- tantalum scandium hafnium oxide glass (Sc/(Ta+Sc+Hf) = 0.12, Hf/(Ta+Sc+Hf) = 0.07): ML-r2SCAN+rVV10 (remark: a learned potential made the glass) E_form -3.16 eV/atom
- amorphous Mn61W39 oxide: ML-r2SCAN+rVV10 (remark: a learned potential made the glass) E_form -2.05 eV/atom